Machine-learning estimates for known or invented materials (not calculations):

[ML-r2SCAN+rVV10] Sn (100)/Ta2O5 (110) (B-type pentoxide structure) interface (remark: this method failed a lab check): work of interfacial separation per unit area = 0.6 J m⁻²